Estimated by a model fitted to DFT

When B1 NdTe (100) on hexagonal LiO (10-12) is calculated with surrogate r2SCAN+rVV10 (remark: this method failed a lab check: work of separation), the ideal work of separation (W_sep) is 3.13 J/m^2.